# Properties predicted by machine learning for possibly hypothetical materials (not first-principles results)

Calculations on a Li-on-Mg substitution in magnesium telluride (MgTe) [P6$_{3}$/mmc] with an ML model of the study of a defect (r2SCAN+rVV10, against HSE06's band edges, with one trapped carrier's self-interaction removed) (remark: further charges may be stable) yield a defect formation energy (DFE) with E$_{F}$ at the center of the band gap, under defect-favoring growth conditions of 0.03 eV.
With ML-r2SCAN+rVV10, we obtain for LiYPbS$_{4}$ [Imma] an effective hole mass of 1.14 m₀.
With ML-r2SCAN with HSE06 band edges, we obtain for a F-on-O substitution in ScInO$_{3}$ [R$\bar{3}$] (at the chemical potential limit most favorable to the defect) (remark: further charges may be stable) a formation energy for E$_{F}$ in the middle of the band gap of -0.28 eV.
Calculations on the (100) surface of La$_{3}$TiGa$_{2}$Co$_{4}$Mo [P4/mmm] with ML-LDA yield a work function Φ of 3.58 eV.
With ML-HSE06, we obtain for PbAcGe$_{3}$ [Fmmm] a predicted E$_{g}$ of 0.00 eV.
With ML-r2SCAN+rVV10, we obtain for ZnGa2Te4 [P-42m] (remark: without LO-TO splitting) a maximum zone-center phonon frequency (no LO-TO splitting) of 221 cm-1.
With ML-HSE06, we obtain for Y$_{3}$P$_{2}$Cl$_{4}$ [C222] a predicted E$_{g}$ of 0.39 eV.
Calculations on Pb(001) on NaCl(110) (rock salt structure) with ML-r2SCAN+rVV10 (remark: this method failed a lab check) yield a work of separation (WoS) of 0.26 J/m².
With ML-PBEsol, we obtain for Sc3VO [Pm-3m] a modulus of rigidity (G) of 52 GPa.
Calculations on lutetium oxybromide (LuOBr) [R$\bar{3}$m] with ML-HSE06 yield an electronic contribution to the dielectric constant of 3.69.
With ML-r2SCAN with HSE06 band edges, we obtain for an O-on-Se substitution in RuMo$_{2}$Se$_{4}$ [P$\bar{1}$] (at the chemical potential limit most favorable to the defect) (remark: further charges may be stable) a formation energy for E$_{F}$ in the middle of the band gap of 0.98 eV.
With an ML model of the study of a defect (r2SCAN+rVV10, against HSE06's band edges), we obtain for a F interstitial defect in tin monosulfide (SnS) [Cmcm] (remark: further charges may be stable) a defect formation energy (DFE) with E$_{F}$ at the center of the band gap, under defect-favoring growth conditions of 1.05 eV.